Machine-learning estimates for materials that may not exist (not simulated directly):

1. Cu2TiO4 (C2/c), neutral missing titanium atom, Ti-rich: ML-r2SCAN+U defect formation enthalpy ΔHf 12.36 eV